Neural-network predictions for materials that may not exist (not simulated directly).

Sb₂KO₆ (Pmma) | ML-DFT (r2SCAN) (remark: without LO-TO splitting) | top optical phonon 822 cm-1
YBO₃ (P2₁) | ML-DFT (r2SCAN) | electronic permittivity by r2SCAN 3.33
P42/mnm MgF2(110) on P4mm BaTiO3(100) | ML-r2SCAN+rVV10 with HSE06 band edges | valence offset (film less substrate) -3.19 eV
Cu₂MnGeTe₂S₂ (Fmm2) | ML-DFT (r2SCAN) | electronic permittivity by r2SCAN 11.0
TiVS₆O₂ (I4/mmm), (101)-oriented surface | ML-DFT (r2SCAN) | surface energy 0.17 J/m2
Be26Si3P16 (C222), (011) surface, from the bulk band edges | ML-DFT (r2SCAN) | ionization energy 4.53 eV
K₃BaLa₈Ru₄ (R-3m), (10-14)-oriented surface | ML-DFT (r2SCAN) | work function 2.38 eV
Cu₂MgSiS₄ (I-42m), (110)-oriented surface, from the bulk band edges | ML-DFT (r2SCAN) | ionization energy 5.46 eV
CsPaS₃ (Pm-3m), (100)-oriented surface | ML-r2SCAN+rVV10 | ionization energy 4.89 eV
a-P₀.₈₃Sc₀.₁₇Ox | ML-r2SCAN+rVV10 (remark: a learned potential made the glass) | density 2.66 g/cm³
Ba₂HgSe₃ (C2), temperature: 300 | ML-r2SCAN+rVV10 | mean lattice thermal conductivity with one isotope of each element at 300 K by the Boltzmann equation in r2SCAN 0.72 W/(m K)
bilayer SiPd₂Se₄ | ML-r2SCAN+rVV10 (remark: this method failed a lab check) | work of separation 0.345 J/m²
NbLi2Ge2 (I4/mmm), (101) surface | ML-DFT (r2SCAN) | work function 3.28 eV
Mg₁₆Fe₁₅SnGe₁₆ (I-42m) | ML-DFT (PBEsol) | predicted band gap 0.00 eV
Sc₆TeO₁₂ (R-3), N_O | ML-r2SCAN with HSE06 band edges (remark: further charges may be stable) | transition level above valence band (0/-1) 2.09 eV
Rb₃FeSe₃ (P2₁/c) | ML-r2SCAN+rVV10 | energy of formation -1.12 eV/atom